# Surrogate-model predictions for possibly hypothetical materials

## β-Ga₂O₃/β-Al₀.₇₅In₀.₅Ga₀.₇₅O₃ interface, pseudomorphic on β-Al₁.₅In₀.₂₅Ga₀.₂₅O₃(2̄01)
an ML model of a dielectric-dependent hybrid + SOC results
remark: this method failed a lab check
valence-band edge of the first layer above that of the second layer: -0.37 eV

## SrSn₀.₅Ti₀.₅O₃/SrTiO₃ interface, pseudomorphic on NdScO₃(001)
an ML model of a dielectric-dependent hybrid + SOC results
remark: this method failed a lab check
valence-band edge of the first layer above that of the second layer: -0.63 eV

## AgNbO₃/PbTiO₃ interface, pseudomorphic on Ba₀.₅Pb₀.₅TiO₃(001)
an ML model of a dielectric-dependent hybrid + SOC results
remark: this method failed a lab check
valence-band edge of the first layer above that of the second layer: -0.31 eV

## β-Al₁.₂₅In₀.₅Ga₀.₂₅O₃/β-Al₁.₅Ga₀.₅O₃ interface, pseudomorphic on β-AlIn₀.₂₅Ga₀.₇₅O₃(001)
an ML model of a dielectric-dependent hybrid + SOC results
remark: this method failed a lab check
valence-band edge of the first layer above that of the second layer: 0.24 eV

## PbSnO3/AgNbO3 on SrHfO3(001)
an ML model of a dielectric-dependent hybrid + SOC results
remark: this method failed a lab check
valence-band edge of the first layer above that of the second layer: -0.25 eV

## SrHf0.5Sn0.5O3/NaTaO3 on PbSnO3(001)
an ML model of a dielectric-dependent hybrid + SOC results
remark: this method failed a lab check
valence-band edge of the first layer above that of the second layer: -0.62 eV

## La₀.₅Bi₀.₅InO₃/BiScO₃ interface, pseudomorphic on PrScO₃(001)
an ML model of a dielectric-dependent hybrid + SOC results
remark: this method failed a lab check
valence-band edge of the first layer above that of the second layer: -0.09 eV

## β-Al₁.₅Ga₀.₅O₃/β-Al₁.₂₅Ga₀.₇₅O₃ interface, pseudomorphic on β-Ga₂O₃(010)
an ML model of a dielectric-dependent hybrid + SOC results
remark: this method failed a lab check
valence-band edge of the first layer above that of the second layer: -0.06 eV